formula & space group & theory & estimated dE_g^dir/d ln V [eV] \\
\hline
PdAlCrO$_{6}$ & P4$_{2}$nm, No. 102 & ML-r2SCAN & -0.86 \\
AgMgInTe$_{3}$ & Cm, No. 8 & ML-r2SCAN & -2.87 \\
HgHfO$_{3}$ & Pnma, No. 62 & ML-r2SCAN & -3.03 \\
LuY2O4Br & P4/mmm & ML-r2SCAN & 0.51 \\
ScCr$_{2}$CuTe$_{2}$O$_{12}$ & P$\bar{1}$, No. 2 & ML-r2SCAN+U & -0.22 \\
ZnTe$_{3}$O$_{8}$ & P$\bar{1}$, No. 2 & ML-r2SCAN+U & -1.49 \\
Yb(H$_{2}$TaO$_{2}$)$_{3}$ & C2/m, No. 12 & ML-r2SCAN+rVV10 & -1.11 \\
BaGa2TeO6 & C2/c & ML-r2SCAN & -0.62 \\